Properties predicted by machine learning for materials that may not exist:

We ran ML-DFT-HSE06 on a Cs1 O8 Te3 Y1(0001) slab [No. 148] (from the bulk band edges) and found that its ionization energy is 5.3 eV. We ran ML-DFT-HSE06 on the (114) surface of BaPr2ZnO5 [I4/mcm] (from the bulk band edges) (remark: 4f levels left out) and found that its ionization energy is 5.4 eV. We ran ML-DFT-HSE06 on the (11-20) surface of KAgZrF6 [P312] (from the bulk band edges) and found that its ionization energy is 8.0 eV. When an Ag1 Ge2 In1 O8 Zn4(102) slab [No. 113] (from the bulk band edges) is calculated with ML-DFT-HSE06, the ionization energy is 5.8 eV. When a Sb2 Sr1 Te2(11-1) slab [No. 3] (from the bulk band edges) is calculated with ML-DFT-HSE06, the ionization energy is 4.8 eV. When an Ag1 La1 S4 Zr1(011) slab [No. 74] (from the bulk band edges) is calculated with ML-DFT-HSE06, the ionization energy is 4.6 eV. We ran ML-DFT-r2SCAN on a Ba4 O16 Sn11 Sr1(001) slab [No. 6] (from the bulk band edges) and found that its ionization energy is 4.6 eV. We ran ML-DFT-HSE06 on a Bi8 Ge7 Se20 Sn1(10-10) slab [No. 156] (from the bulk band edges) and found that its ionization energy is 5.0 eV. When a Ca1 O4 Y2(001) slab [No. 14] (from the bulk band edges) is calculated with ML-DFT-HSE06, the ionization energy is 6.2 eV. We ran ML-DFT-HSE06 on an O3 V2(10-11) slab [No. 148] (from the bulk band edges) and found that its ionization energy is 5.2 eV. When an O20 P3 V2 Yb5(110) slab [No. 88] (from the bulk band edges) is calculated with ML-DFT-r2SCAN, the ionization energy is 7.3 eV. When an O7 P2 Rb1 Sc1(001) slab [No. 14] (from the bulk band edges) is calculated with ML-DFT-HSE06, the ionization energy is 8.5 eV. When a Bi2 Ga5 O14 Sr2 Tl1(130) slab [No. 74] (from the bulk band edges) is calculated with ML-DFT-HSE06, the ionization energy is 6.5 eV. We ran ML-DFT-HSE06 on an Al1 Bi3 O9 Sc2(010) slab [No. 7] (from the bulk band edges) and found that its ionization energy is 6.7 eV. When a K1 Nd1 S4 Si1(001) slab [No. 4] (from the bulk band edges) is calculated with ML-r²SCAN+rVV10 (remark: 4f levels left out), the ionization energy is 4.5 eV. We ran ML-r²SCAN+rVV10 on a Ca2 P2 S6(110) slab [No. 14] (from the bulk band edges) and found that its ionization energy is 6.4 eV. We ran ML-DFT-r2SCAN on the (10-11) surface of Ca3(BO3)P [P63/mmc] (from the bulk band edges) and found that its ionization energy is 3.3 eV. When an O12 Sb3 Sn1 Y1 Zr1(10-11) slab [No. 163] (from the bulk band edges) is calculated with ML-DFT-HSE06, the ionization energy is 6.4 eV. We ran ML-DFT-HSE06 on a Ni1 O6 P2(10-11) slab [No. 162] (from the bulk band edges) and found that its ionization energy is 9.7 eV. We ran ML-DFT-HSE06 on the (111) surface of KCuAlO3 [C2/c] (from the bulk band edges) and found that its ionization energy is 5.4 eV. When a S3 Sb8 Se9(012) slab [No. 2] (from the bulk band edges) is calculated with ML-DFT-HSE06, the ionization energy is 5.8 eV. When a Se1 Sr2 Te1(11-20) slab [No. 156] (from the bulk band edges) is calculated with ML-DFT-r2SCAN, the ionization energy is 4.6 eV. When the (11-1) surface of SrYAgSe3 [P21/m] (from the bulk band edges) is calculated with ML-DFT-HSE06, the ionization energy is 5.3 eV. When an Al2 Ga1 N3(100) slab [No. 36] (from the bulk band edges) is calculated with ML-r²SCAN+rVV10, the ionization energy is 6.3 eV.